Q: What does ML-r2SCAN+rVV10 give for a film of NbAs2(001) [C2/m] on ThS2(001) [Pnma] (remark: this method failed a lab check)?
A: The work per unit area to separate the interface into two free surfaces is 1.66 J m⁻².

Q: What does ML-r2SCAN+rVV10 give for melt-quenched amorphous In0.64Mg0.22Zr0.14Ox (remark: a learned potential made the glass)?
A: The ΔE_f is -2.28 eV/atom.

Q: What does ML-r2SCAN+rVV10 with HSE06 band edges give for Fm-3m ZrO2(111) on Fddd RuAl2(101), fit 2?
A: The valence-band edge of the film above that of the substrate is -4.19 eV.

Q: What does ML-r2SCAN+U give for monoclinic MgBaV2O7 (space group #5) (calculated at 300 K)?
A: The lattice thermal conductivity without isotope scattering is 1.48 W/mK.